compound & symmetry & case & method & remark & result \\
\hline
ZnTe(110) covered by V$_{2}$AlC & - & - & ML-r2SCAN & - & interface energy 0.96 J m⁻² \\
film of cubic GaP(110) on rhombohedral GeTe(11$\bar{2}$0) & - & - & ML-r2SCAN+rVV10 & this method failed a lab check & work of separation per unit area 0.68 J m⁻² \\
6H-SiC(0001) covered by NiZn & - & - & ML-r2SCAN with HSE06 band edges & this method failed a lab check & Schottky barrier to the conduction band 1.13 eV \\
bilayer HfNCl & - & - & ML-r2SCAN+rVV10 & this method failed a lab check & separation energy per unit area 0.251 J m⁻² \\
AlGaAs$_{2}$(001) covered by MoNi$_{3}$ & - & - & ML-r2SCAN with HSE06 band edges & this method failed a lab check & Schottky barrier to the conduction band 0.99 eV \\
a-Ta$_{42}$N$_{39}$H$_{19}$ (mass density 2.031 g cm⁻³) & - & - & ML-r2SCAN+rVV10 & a learned potential made the glass & E 174 GPa \\
amorphous W52B31Se10Sr7 oxide & - & - & ML-r2SCAN+rVV10 & a learned potential made the glass & E 34.6 GPa \\
ZrOSCl6 & P21/c & - & ML-HSE06 & - & estimated electronic band gap 4.40 eV \\
Au$_{3}$Pt$_{12}$Tl$_{4}$Mn$_{3}$ & Pbam & - & ML-r2SCAN & - & free-carrier plasma frequency 3.22 eV \\
PdSrSi & Pnma & - & ML-r2SCAN+rVV10 & - & estimated electronic band gap 0.00 eV \\
CrCo6Ga4Al & Immm & (010) surface & ML-r2SCAN & - & surface energy σ 1.87 J m⁻² \\
Pd3P & P42/n & - & ML-r2SCAN & - & E$_{form}$ -0.48 eV atom⁻¹ \\